Predictions of a model fitted to DFT for real and hypothetical materials (not first-principles results):

Formula	Space group	Functional	Result
Ni3 Ti1(112) slab	P4/mmm, no. 123	ML-DFT-r2SCAN	E_vac − EF 4.8 eV
6H-SiC(000-1)/NiAs interface	-	ML-DFT-r2SCAN	specific interfacial energy 1.5 J/m^2